| Compound | Theory | Remark | Static relative permittivity εr |
|---|---|---|---|
| amorphous Ti47Ta32Pb15Si6 oxide | ML-r2SCAN meta-GGA | a learned potential made the glass | 22.9 |
| a-(Al2O3)0.569(Ga2O3)0.266(SrO)0.165 | ML-r2SCAN meta-GGA | a learned potential made the glass | 9.6 |
| a-Ga26Ge3Sb4Se67 | ML-r2SCAN meta-GGA | a learned potential made the glass | 12.9 |
| a-(MgO)0.773(Ta2O5)0.227 | ML-r2SCAN meta-GGA | a learned potential made the glass | 14.5 |
| a-(SnO2)0.462(SiO2)0.382(Ga2O3)0.156 | ML-r2SCAN meta-GGA | a learned potential made the glass | 9.5 |
| a-(In2O3)0.709(HfO2)0.291 | ML-r2SCAN meta-GGA | a learned potential made the glass | 17.1 |
| amorphous Co66Si34 oxide | ML-r2SCAN meta-GGA | a learned potential made the glass | 8.8 |
| amorphous Y74Hf26 oxynitride with 57% N | ML-r2SCAN meta-GGA | a learned potential made the glass | 21.8 |
| a-(WO3)0.942(Nb2O5)0.058 | ML-r2SCAN meta-GGA | a learned potential made the glass | 13.0 |
| a-Ge24P9Te27Se40 | ML-r2SCAN meta-GGA | a learned potential made the glass | 13.4 |
| a-Si0.68La0.32O0.534N0.871 | ML-r2SCAN meta-GGA | a learned potential made the glass | 14.5 |
| a-Ti15Sb18Te23S44 | ML-r2SCAN meta-GGA | a learned potential made the glass | 27.9 |